Surrogate-model predictions

When Ba on Al's site next to Mn on Al's site in wurtzite AlN in P63mc is calculated with estimated HSE06 (remark: shallow levels aren't counted), the transition level above valence band (+2/+1) is 0.58 eV.

When Te on O's site next to Ti on Zr's site in monoclinic ZrO2 in P21/c is calculated with ML-estimated HSE06 (remark: shallow levels aren't counted), the transition level above valence band (0/-1) is 3.82 eV.

We ran surrogate HSE06 on a Ti–Mo defect pair (Ti_Al–Mo_Al) in corundum (aluminum(III) oxide) (remark: shallow levels aren't counted) and found that its transition level above valence band (-1/-2) is 6.71 eV.

We ran ML-predicted HSE06 on a Te–As defect pair (Te_O–As_Ge) in alpha-quartz germanium(IV) oxide (remark: shallow levels aren't counted) and found that its transition level above valence band (+1/-1) is 4.13 eV.

When B on Ga's site next to Ti on Ga's site in wurtzite GaN in P63mc is calculated with surrogate HSE06 (remark: shallow levels aren't counted), the transition level above valence band (+1/0) is 2.8 eV.

We ran ML-predicted HSE06 on Al on In's site next to interstitial N in bixbyite In2O3 in Ia-3 (remark: shallow levels aren't counted) and found that its transition level above valence band (0/-1) is 2.44 eV.

When a Si–S defect pair (Si_Hf–S_O) in HfZrO4 (hafnium zirconate) in Pc, monoclinic (ordered alloy structure) is calculated with ML-estimated HSE06 (remark: shallow levels aren't counted), the transition level above valence band (+2/0) is 2.27 eV.

When a Be–W defect pair (Be_i–W_Hf) in polar orthorhombic hafnium(IV) oxide in Pca21, orthorhombic is calculated with ML-predicted HSE06 (remark: shallow levels aren't counted), the transition level above valence band (-2/-3) is 5.1 eV.

We ran estimated HSE06 on Mg on Ti's site next to Ta on Ti's site in rutile TiO2 in P42/mnm (remark: shallow levels aren't counted) and found that its transition level above valence band (-1/-2) is 3.23 eV.

When a Li–C defect pair (Li_Si–C_O) in alpha-quartz silicon(IV) oxide is calculated with surrogate HSE06 (remark: shallow levels aren't counted), the transition level above valence band (-1/-3) is 6.3 eV.

We ran ML-HSE06 on a P–N defect pair (P_Si–N_Si) in zinc-blende SiGe in F-43m, cubic (ordered alloy structure) (remark: shallow levels aren't counted) and found that its transition level above valence band (+1/0) is 0.35 eV.

We ran ML-predicted HSE06 on Sn on Y's site next to interstitial Li in cubic Y2O3 in Ia-3 (remark: shallow levels aren't counted) and found that its transition level above valence band (+2/0) is 3.65 eV.